Surrogate-model predictions

{"compound": "P-6m2 WC(10-10) on F-43m InP(110)", "method": "ML-estimated r2SCAN+rVV10", "remark": "this method failed a lab check: work of separation", "work of separation (WoS) [J m⁻²]": 1.59}
{"compound": "Sb (0001) on a corundum-structured In2O3 (11−20) substrate", "method": "ML-estimated r2SCAN+rVV10", "remark": "this method failed a lab check: a work of adhesion's change between two substrates", "interfacial cleavage energy [J m⁻²]": 0.52}